Q: What does ML-r²SCAN+rVV10 give for glassy Ti0.72Nb0.14Zr0.07Sc0.07O2.035 (remark: a learned potential made the glass)?
A: The Young's modulus of elasticity is 119 GPa.

Task: estimate the ML-r²SCAN+rVV10 result for glassy Si0.89Al0.07B0.04O1.945 (remark: a learned potential made the glass).
Answer: Young's modulus of elasticity 67 GPa

Task: estimate the ML-r²SCAN+rVV10 result for amorphous Hf94La6 oxide (remark: a learned potential made the glass).
Answer: Young's modulus of elasticity 145 GPa

Q: What does ML-r²SCAN+rVV10 give for glassy C-B-H (40 at.% B and 5 at.% H, balance C, 2.474 g/cc) (remark: a learned potential made the glass)?
A: The Young's modulus of elasticity is 326 GPa.

Q: What does ML-r²SCAN+rVV10 give for amorphous Fe87Al13 oxide (remark: a learned potential made the glass)?
A: The Young's modulus of elasticity is 109 GPa.

Task: estimate the ML-r²SCAN+rVV10 result for glassy Ta0.79Si0.11Lu0.1O2.345 (remark: a learned potential made the glass).
Answer: Young's modulus of elasticity 88 GPa

Q: What does ML-r²SCAN+rVV10 give for amorphous In25Nb69S6 (remark: a learned potential made the glass)?
A: The Young's modulus of elasticity is 107 GPa.

Q: What does ML-r²SCAN+rVV10 give for amorphous Ga56Si25Ge19 oxide (remark: a learned potential made the glass)?
A: The Young's modulus of elasticity is 79 GPa.

Q: What does ML-r²SCAN+rVV10 give for glassy In0.09As0.5Se0.41 (remark: a learned potential made the glass)?
A: The Young's modulus of elasticity is 22.1 GPa.

Q: What does ML-r²SCAN+rVV10 give for amorphous ZnO/Ta<sub>2</sub>O<sub>5</sub>-doped TiO<sub>2</sub> (13 mol% ZnO and 8.7 mol% Ta<sub>2</sub>O<sub>5</sub>) (remark: a learned potential made the glass)?
A: The Young's modulus of elasticity is 114 GPa.

Q: What does ML-r²SCAN+rVV10 give for glassy Ge0.77As0.23 (remark: a learned potential made the glass)?
A: The Young's modulus of elasticity is 64 GPa.

Q: What does ML-r²SCAN+rVV10 give for amorphous U37Al32Si22La9 oxide (remark: a learned potential made the glass)?
A: The Young's modulus of elasticity is 80 GPa.

Q: What does ML-r²SCAN+rVV10 give for glassy Ta0.26Sb0.44S0.3 (remark: a learned potential made the glass)?
A: The Young's modulus of elasticity is 46.7 GPa.

Task: estimate the ML-r²SCAN+rVV10 result for amorphous Zr88Sr12 oxide (remark: a learned potential made the glass).
Answer: Young's modulus of elasticity 125 GPa

Q: What does ML-r²SCAN+rVV10 give for amorphous Ta42C28H21N9 at 2.603 g/cm³ (remark: a learned potential made the glass)?
A: The Young's modulus of elasticity is 293 GPa.

Task: estimate the ML-r²SCAN+rVV10 result for glassy K0.73In0.16Ti0.11O0.825 (remark: a learned potential made the glass).
Answer: Young's modulus of elasticity 33.2 GPa

Task: estimate the ML-r²SCAN+rVV10 result for glassy Ga0.08Ge0.08Te0.84 (remark: a learned potential made the glass).
Answer: Young's modulus of elasticity 20.2 GPa

Q: What does ML-r²SCAN+rVV10 give for glassy In0.22As0.22Se0.56 (remark: a learned potential made the glass)?
A: The Young's modulus of elasticity is 25.3 GPa.

Task: estimate the ML-r²SCAN+rVV10 result for amorphous Zn69In16Sn15 oxide (remark: a learned potential made the glass).
Answer: Young's modulus of elasticity 103 GPa

Q: What does ML-r²SCAN+rVV10 give for amorphous Ti45La29Zn26 oxide (remark: a learned potential made the glass)?
A: The Young's modulus of elasticity is 99 GPa.

Task: estimate the ML-r²SCAN+rVV10 result for amorphous Ge65Ti35 oxide (remark: a learned potential made the glass).
Answer: Young's modulus of elasticity 58 GPa

Q: What does ML-r²SCAN+rVV10 give for glassy Ga0.48W0.32Se0.2 (remark: a learned potential made the glass)?
A: The Young's modulus of elasticity is 93 GPa.

Task: estimate the ML-r²SCAN+rVV10 result for amorphous Si43Y22B19Al16 oxynitride with 20% N (remark: a learned potential made the glass).
Answer: Young's modulus of elasticity 100 GPa

Q: What does ML-r²SCAN+rVV10 give for glassy Zr0.36Al0.25Ta0.21Hf0.18O1.98 (remark: a learned potential made the glass)?
A: The Young's modulus of elasticity is 132 GPa.

Task: estimate the ML-r²SCAN+rVV10 result for glassy Zn0.4Ga0.34In0.26O1.3 (remark: a learned potential made the glass).
Answer: Young's modulus of elasticity 101 GPa

Task: estimate the ML-r2SCAN result for amorphous Fe86Co10P4 (remark: a learned potential made the glass; the modulus is about 15% above a fully relaxed glass's).
Answer: Young's modulus of elasticity 149 GPa

Q: What does ML-r²SCAN+rVV10 give for glassy Co0.22Si0.78 (2.718 g/cc) (remark: a learned potential made the glass)?
A: The Young's modulus of elasticity is 159 GPa.

Q: What does ML-r²SCAN+rVV10 give for amorphous Ge21Sb23Se56 (remark: a learned potential made the glass)?
A: The Young's modulus of elasticity is 20.9 GPa.

Q: What does ML-r2SCAN give for melt-quenched amorphous Zr0.67Sn0.33 (remark: a learned potential made the glass; the modulus is about 15% above a fully relaxed glass's)?
A: The Young's modulus of elasticity is 90 GPa.

Task: estimate the ML-r²SCAN+rVV10 result for glassy Si0.96Al0.04O1.98 (remark: a learned potential made the glass).
Answer: Young's modulus of elasticity 69 GPa

Q: What does ML-r²SCAN+rVV10 give for glassy N-H-C (32 at.% H and 21 at.% C, balance N, 2.203 g/cc) (remark: a learned potential made the glass)?
A: The Young's modulus of elasticity is 133 GPa.

Task: estimate the ML-r²SCAN+rVV10 result for glassy Si0.65Al0.27Li0.08O1.745 (remark: a learned potential made the glass).
Answer: Young's modulus of elasticity 75 GPa